Compound; Symmetry; Functional; Electron effective mass m* [m₀]
ZrK₄As₂F₁₄; P1̄, #2; ML-r2SCAN; 7.6
C₂O₈I₃NSn; Pna2₁, #33; ML-r2SCAN+rVV10; 5.1
Na₂WO₆Se; P2₁/c, #14; ML-r2SCAN; 5.1
Zn₂MgO₃; Pa3̄, #205; ML-r2SCAN+U; 0.28
YGa₂Na₃Te₆; C2/m, #12; ML-r2SCAN+rVV10; 0.33
MnK₃S₄; P4̄3m, #215; ML-r2SCAN; 3.6
AlGaCa₂O₅; Cmc2₁, #36; ML-r2SCAN; 0.42
PaKN₂; R3̄m, #166; ML-r2SCAN; 2.9
AgCeSe₂; P2₁/c, #14; ML-r2SCAN; 6.2
Al₂CuB₄W₂O₁₃; P1, #1; ML-r2SCAN+U; 7.7
selenium monosulfide (SeS); P4₂, #77; ML-r2SCAN+rVV10; 1.00
Nb₂PuNa₃Se₆; C2/m, #12; ML-r2SCAN; 3.6
Ta₃HfAu₃O₁₁; R3̄c, #167; ML-r2SCAN; 0.62
Re₂ThK₂O₆; C2/m, #12; ML-r2SCAN; 2.00
Cr₃TeBr₆Cl; Cm, #8; ML-r2SCAN+U+rVV10; 2.27
silver aluminium oxide (AgAlO₂); P4₂/mcm, #132; ML-r2SCAN+U; 0.49
W₂Sc₈Cs₄O₁₇; C2/c, #15; ML-r2SCAN+U; 2.09
CdCs₂AsH; P2₁/m, #11; ML-r2SCAN+rVV10; 0.35
lead(II) tellurite (PbTeO₃); I4/m, #87; ML-r2SCAN; 0.75
In₂MgY₆S₁₄; P3, #143; ML-r2SCAN; 2.07
ordered LiGe₀.₅Si₀.₅S₂; Pmn2₁, #31; ML-r2SCAN; 0.56
TlRbGeOS₂; C2/m, #12; ML-r2SCAN+rVV10; 0.82
Nd₂₈SbTe₂₁N₁₅; Pnma, #62; ML-r2SCAN+rVV10; 1.08
Cs₂Se₂; P6̄2m, #189; ML-r2SCAN+rVV10; 0.49